## Na3Mg2NpSe6 in Pmmn
ML-r2SCAN shifted to the HSE06 gap results
long-wavelength limit of the optical refractive index n_∞: 2.56

## KTi2Cl6 in C2/m
ML-r2SCAN+U+rVV10 shifted to the HSE06 gap results
long-wavelength limit of the optical refractive index n_∞: 2.18

## trigonal Fe2NaRbBr8 in P-3, No. 147
ML-r2SCAN+U+rVV10 shifted to the HSE06 gap results
long-wavelength limit of the optical refractive index n_∞: 1.88

## (S8)3(AsI3) in R3m
ML-r2SCAN+rVV10 shifted to the HSE06 gap results
long-wavelength limit of the optical refractive index n_∞: 2.28

## trigonal Ti4NaKF12 in P-3, No. 147
ML-r2SCAN+U+rVV10 shifted to the HSE06 gap results
long-wavelength limit of the optical refractive index n_∞: 1.73

## orthorhombic Ta2CaRb9I3O18 in Pmn2_1, No. 31
ML-r2SCAN shifted to the HSE06 gap results
long-wavelength limit of the optical refractive index n_∞: 1.79

## rhombohedral IrTl2ScK2Cs2Cl12 in R-3, No. 148
ML-r2SCAN+rVV10 shifted to the HSE06 gap results
long-wavelength limit of the optical refractive index n_∞: 1.82

## trigonal Be2BAsSeS in P3m1, No. 156
ML-r2SCAN+rVV10 shifted to the HSE06 gap results
long-wavelength limit of the optical refractive index n_∞: 2.56

## SrCaMgSbAs in Cmc21
ML-r2SCAN+rVV10 shifted to the HSE06 gap results
long-wavelength limit of the optical refractive index n_∞: 2.89

## FeSnSbO6 in P21
ML-r2SCAN+U shifted to the HSE06 gap results
long-wavelength limit of the optical refractive index n_∞: 2.04

## triclinic P5N6Rb5Cl8O2 in P-1, No. 2
ML-r2SCAN+rVV10 shifted to the HSE06 gap results
long-wavelength limit of the optical refractive index n_∞: 1.69

## trigonal ReTlKCl6 in P-31c, No. 163
ML-r2SCAN+rVV10 shifted to the HSE06 gap results
long-wavelength limit of the optical refractive index n_∞: 1.88